the CaMn2O4(110) surface in Fdd2 was studied in ML-DFT (r2SCAN), where its ionization potential (IP) equals 4.22 eV.
Fe(110) deposited on Si-terminated W5Si3(110) was studied in ML-r2SCAN+rVV10 (remark: this method failed a lab check), where its W_sep equals 3.99 J m⁻².
VPt on CdSe(000-1) was studied in ML-DFT (r2SCAN), where its specific interfacial energy equals 0.89 J m⁻².
MnCo4Sn4Bi7O24 in P-1 was studied in ML-r2SCAN+U, where its estimated band-gap energy equals 1.26 eV.
CoAl5(BO3)6 in P-1 was studied in ML-hybrid DFT (HSE06), where its electronic contribution to the dielectric constant equals 3.31.
Within ML-DFT (r2SCAN), a dilute Sn impurity in rhenium in P6_3/mmc is found to have a solution enthalpy referenced to the pure solute element of 1.31 eV.
Within an ML model of a dielectric-dependent hybrid + SOC, SrTiO3/PbSn0.25Ti0.75O3, strained to Ba0.5Pb0.5TiO3 (001) (remark: this method failed a lab check) is found to have a VBO (SrTiO3 relative to PbSn0.25Ti0.75O3) of -0.68 eV.
Hf3PdPb4O16 in P2_12_12 was studied in ML-DFT (r2SCAN), where its formation enthalpy equals -1.93 eV per atom.